A fitted model's guesses for possibly hypothetical materials (not calculations):

ML-r²SCAN predicts that orthorhombic SrLa₂ThN₄ (space group Fmm2) has an effective mass of electrons of 0.50 m_0.

ML-r²SCAN gives trigonal Ca₄V₂O₉ (space group P3̄c1) an effective mass of electrons of 15.4 m_0.

ML-r2SCAN+U predicts that CaTiMoO6 (space group P21/c) has an effective mass of electrons of 6.8 m_0.

ML-r²SCAN predicts that Ba3Y2UP6 (space group C2/m) has an effective mass of electrons of 6.8 m_0.